Learned estimates of DFT results for possibly hypothetical materials (not calculations).

Mn4(As4O13)(AsO4)(As2O7) [P-1] by ML-r2SCAN+U -> hole effective mass 11.0 mₑ
Os(0001) coating on Re-terminated ReB₂(0001) by ML-r2SCAN+rVV10 (remark: this method failed a lab check) -> work of separation 6.01 J m-2
MgSTe (68.75% Te)/Zn₀.₃₁₂₅Mg₀.₆₈₇₅Se₀.₃₁₂₅Te₀.₆₈₇₅ heterojunction (substrate: Zn₀.₃₁₂₅Mg₀.₆₈₇₅Te(110)) by ML-HSE06 with spin–orbit coupling (remark: this method failed a lab check) -> band offset CBM(second layer) − CBM(first layer) -0.13 eV
HfTiO4 [P-1], S on O's site by ML-HSE06 hybrid DFT (remark: further charges may be stable) -> charge-state transition level (+/0) referenced to the VBM 1.75 eV
LuIr₃Ga₂(101̄0) surface [P6/mmm] by ML-RPBE -> DFT (RPBE) adsorption energy for S* -2.18 eV
amorphous Sb₃₇Se₄₁Te₂₂ by ML-r2SCAN+rVV10 (remark: a learned potential made the glass) -> energy of formation ΔEf -0.12 eV per atom
amorphous Sn45S34Ga21 oxide by ML-r2SCAN meta-GGA (remark: a learned potential made the glass) -> low-frequency dielectric constant 9.7
Ag₃CoF₇ [R3̄m] by ML-r2SCAN+U+rVV10 -> predicted Eg 0.00 eV
LaIr5 on diamond(111) by ML-r2SCAN meta-GGA -> γ_int 3.09 J m-2
Sr₂GaAlTe₅ [Cmc2₁], N-for-Te substitution by ML-DD-RSH-CAM (remark: further charges may be stable) -> charge-state transition level (0/-) referenced to the VBM 0.63 eV
Hg₀.₁₈₇₅Cd₀.₈₁₂₅S₀.₈₇₅Te₀.₁₂₅/In₀.₅Al₀.₅As₀.₃₇₅P₀.₆₂₅ heterojunction (substrate: GaP₀.₆₂₅Sb₀.₃₇₅(001)) by ML-HSE06 with spin–orbit coupling (remark: this method failed a lab check) -> band offset VBM(first layer) − VBM(second layer) -0.28 eV
indium sulfide(0001) surface [R3̄m] by ML-r2SCAN meta-GGA -> E_surf 0.03 J m-2